Surrogate-model predictions

CoSn2 (101) (I4/mcm) on a NdAlO3 (11-20) (R-3c) substrate was studied in ML-r²SCAN+rVV10 (remark: this method failed a lab check: work of separation), where its work of separation equals 0.73 J/m².
NbSe2 (0001) (P6_3/mmc) on a CaAg (111) (Cmcm) substrate was studied in ML-r²SCAN+rVV10, where its work of separation equals 1.85 J/m².
Cu3Al (100) (Pmmn) on a BaMg2Bi2 (10-11) (P-3m1) substrate was studied in ML-r²SCAN+rVV10 (remark: this method failed a lab check: work of separation), where its work of separation equals 1.06 J/m².
Ti6Ge5 (110) (Ibam) on a TiGe2 (111) (Fddd) substrate was studied in ML-r²SCAN+rVV10, where its work of separation equals 3.15 J/m².
Within ML-r²SCAN+rVV10, LaMg (111) (Pm-3m) on a TbZn (111) (Pm-3m) substrate is found to have a work of separation of 2.11 J/m².
Within ML-r²SCAN+rVV10, Zr5Si3 (0001) (P6_3/mcm) on a Pd3Sn (100) (Pm-3m) substrate is found to have a work of separation of 4.4 J/m².
Within ML-r²SCAN+rVV10, P6422 TaSi2(10-10) on Fd-3m LaRh2(111) is found to have a work of separation of 3.67 J/m².
Im-3m Na(110) on Fddd RuGa2(001) was studied in ML-r²SCAN+rVV10 (remark: this method failed a lab check: work of separation), where its work of separation equals 1.51 J/m².
Within ML-r²SCAN+rVV10, Cd (0001) on a SrMoO3 (110) (cubic perovskite type) substrate (remark: this method has passed no lab check, and failed one on pairs that react) is found to have a work of separation of 0.79 J/m².
Within ML-r²SCAN+rVV10, WSi2 (110) (I4/mmm) on a NbRu (101) (P4/mmm) substrate is found to have a work of separation of 4.79 J/m².
Within ML-r²SCAN+rVV10, SrZrO3 (101) (Pnma) on a SiGe (110) (F-43m) substrate is found to have a work of separation of 1.17 J/m².
P4/mmm MnIr(110) on Cmcm TiSi2(010) was studied in ML-r²SCAN+rVV10, where its work of separation equals 4.23 J/m².
SrCu2O2 (100) (I4_1/amd) on a Sr3V2O8 (0001) (R-3m) substrate was studied in ML-r²SCAN+rVV10, where its work of separation equals 1.11 J/m².
Within ML-r²SCAN+rVV10, Cu (100) (Fm-3m) on a SrPd5 (10-10) (P6/mmm) substrate is found to have a work of separation of 3.36 J/m².
Within ML-r²SCAN+rVV10, Im-3m Li(100) on Im-3m Fe(110) is found to have a work of separation of 2.5 J/m².
NdMg2 (100) (Fd-3m) on an AlSb (110) (F-43m) substrate was studied in ML-r²SCAN+rVV10 (remark: this method failed a lab check: work of separation), where its work of separation equals 1.61 J/m².